# A fitted model's guesses for known or invented materials

amorphous N50B50 at 2.281 g/cm³
functional: ML-r2SCAN+rVV10
remark: a learned potential made the glass
per-atom formation energy: -0.9 eV per atom

Co(OH)F (R3m)
functional: ML-r2SCAN+U+rVV10
hole effective mass mh*: 6 m₀

melt-quenched amorphous Fe40Zr31Mg4B25 (at.%)
functional: ML-r2SCAN meta-GGA
remark: a learned potential made the glass; the modulus is about 15% above a fully relaxed glass's
Young's modulus: 126 GPa

AlP0.0625As0.9375/In0.25Al0.75As0.25P0.75 heterojunction (substrate: GaAs0.5625P0.4375(001))
functional: ML-HSE06 + spin-orbit coupling
remark: this method failed a lab check
hole barrier from the first layer into the second layer: 0.2 eV

Sc2Ga2SnTe4Se3 (R-3m, rhombohedral), (01-12) surface plane
functional: ML-r2SCAN+rVV10
E_surf: 0.4 J m-2

β-Al0.25In0.5Ga1.25O3/β-Ga0.5Al1.5O3 heterojunction (substrate: β-Ga2O3(010))
functional: an ML model of a dielectric-dependent hybrid + spin-orbit coupling
remark: this method failed a lab check
electron barrier from the first layer into the second layer: 1.8 eV

two-layer MoCu2S4
functional: ML-r2SCAN+rVV10
remark: this method failed a lab check
energy per unit area required to separate the layers: 0.28 J m-2

LiSiB (Pnma, orthorhombic)
functional: ML-r2SCAN, quasi-harmonic to first order
direction-averaged linear expansion coefficient αL(300 K) computed with the r2SCAN functional: 13 ×10⁻⁶ K⁻¹

TaW2Pd (P4_2/mmc, tetragonal)
functional: ML-r2SCAN meta-GGA
estimated band gap Eg: 0.0 eV

AlGaCu2Te2As2 (P1, triclinic), neutral vacancy on the copper sublattice, under copper-rich conditions
functional: ML-r2SCAN+rVV10
formation energy: 1.0 eV

Sr7CuRu2O12 (C2, monoclinic)
functional: ML-r2SCAN meta-GGA
hole effective mass mh*: 6 m₀

Fm-3m Li2O(111) on Pnma Ca2Si(100)
functional: ML-r2SCAN+rVV10
remark: this method failed a lab check
work per unit area to separate the interface into two free surfaces: 0.7 J m-2